Machine-learning estimates, not calculations

Formula  Space group  System  Theory  Remark  Result
zinc-blende SiGe  -  Cr$_\text{i}$–K$_\text{Si}$ complex, ordered alloy  ML-predicted DFT-HSE06  -  association energy (energy released on pairing) for Fermi energy at mid-gap 1.42 eV
baddeleyite-type hafnia  -  Se$_\text{O}$–As$_\text{Hf}$ complex  ML-predicted DFT-HSE06  shallow levels aren't counted  (+5/+3) thermodynamic transition level above the valence band edge 0.99 eV
beta-silicon nitride  -  Hf$_\text{Si}$–Ca$_\text{Si}$ complex  ML-estimated DFT-HSE06  shallow levels aren't counted  (0/-1) thermodynamic transition level above the valence band edge 1.45 eV
Al$_{2}$O$_{3}$ (aluminum oxide)  C2/m, no. 12  Si hopping between interstitial positions, θ-phase, +2 charge state  surrogate DFT-r2SCAN  -  migration barrier 0.91 eV